Machine-learning estimates, not calculations

Within surrogate r²SCAN+rVV10, the cubic CoGa(110)/monoclinic Pt3Si(10-1) interface is found to have an ideal work of separation of 3.04 J/m².